# Values estimated by a neural network for materials that may not exist

ML-r2SCAN with HSE06's shift gives Al$_{0.51}$La$_{0.33}$B$_{0.16}$O$_{1.5}$ glass (remark: a learned potential made the glass; this method failed a lab check) an estimated Tauc optical gap of 6.08 eV. ML-r2SCAN with HSE06's shift gives La$_{0.49}$Bi$_{0.42}$Ti$_{0.09}$O$_{1.545}$ glass (remark: a learned potential made the glass; this method failed a lab check) an estimated Tauc optical gap of 3.42 eV.